Task: estimate the ML-DFT (r2SCAN) result for GaSrGe(0001) surface (space group P63/mmc, #194).
Answer: r²SCAN adsorption energy of OH -2.29 eV

Q: What does ML-BEEF-vdW, on RPBE's structures give for AuPt2Th2(201) surface (space group P4/mbm, #127)?
A: The ΔE_ads of H* (DFT, BEEF-vdW) is -0.34 eV.

Task: estimate the ML-DFT (r2SCAN) result for the (11-22) surface of Ba5Si3 (space group P63/mcm).
Answer: E_ad of H using r²SCAN -0.69 eV

Task: estimate the ML-RPBE result for the (20-21) surface of Cu2MnAlO4 (space group P-3m1).
Answer: ΔE_N (RPBE) 2.37 eV

Task: estimate the ML model of the study of adsorption in HSE06 (starting from r²SCAN's structures) result for GaPt2Sc4(10-14) surface (space group R-3m, #166).
Answer: energy of hydrogen adsorption with the Heyd–Scuseria–Ernzerhof (HSE06) functional -0.89 eV

Task: estimate the ML-RPBE result for Fe6ZnBaC3(107) surface (space group I4mm, #107).
Answer: ΔE_Cl (RPBE) -1.95 eV

Q: What does ML-DFT (r2SCAN) give for the (111) surface of Y2Mo2O7 (space group Fd-3m)?
A: The r²SCAN adsorption energy of NH3 is -1.24 eV.

Q: What does ML-DFT (r2SCAN) give for the (110) surface of Bi3Cu2O (space group P4132)?
A: The r²SCAN adsorption energy of NH3 is -0.65 eV.

Q: What does ML-RPBE give for InScSr(101) surface (space group Pnma, #62)?
A: The ΔE_S (RPBE) is -3.04 eV.

Task: estimate the ML model of the study of adsorption in HSE06 (starting from r²SCAN's structures) result for the (101) surface of Ti2TaPtN (space group P4/mmm).
Answer: energy of oxygen adsorption with the Heyd–Scuseria–Ernzerhof (HSE06) functional -2.75 eV

Task: estimate the ML-RPBE result for CrY6Ge(001) surface (space group Pm, #6).
Answer: ΔE_N (RPBE) -2.68 eV

Q: What does ML-RPBE give for PtNi2Si(001) surface (space group Pnma, #62)?
A: The ΔE_S (RPBE) is -1.29 eV.